Estimated by a model fitted to DFT

Crystal; Space group; Case; Method; Remark; Result
bixbyite In2O3; Ia-3; Re_In-Co_i complex; ML-predicted HSE06; shallow levels aren't counted; +5/+3 level, VBM-referenced 1.33 eV
4H-SiC; -; P on the Si sublattice next to one Na atom in place of a host Si atom; estimated HSE06; -; binding energy of the +1 complex 0.39 eV
β-Ga2O3; -; B on Ga's site next to Be on Ga's site; surrogate HSE06; shallow levels aren't counted; E(+1/0) − E_VBM 0.78 eV
diamond cubic Si; -; Al in place of one Si atom next to a Ga_Si substitution; ML-predicted HSE06; shallow levels aren't counted; energy of the 0/-1 transition above the valence band top 0.41 eV